ML-r²SCAN gives Ag2BeGeO4 [I-4] an E_coh per atom of 4.56 eV atom⁻¹. ML-r²SCAN predicts that PrCu2Al2 [I4/mmm] has an imaginary dielectric function ε2 (interband only) at 2 eV of 12.9. ML-r²SCAN gives NdBiHf2O7 [Cc] an average sound speed v_avg of 3.18 km s⁻¹. ML-r²SCAN gives SrPdGa2Ge [Imm2] an E_coh per atom of 3.71 eV atom⁻¹.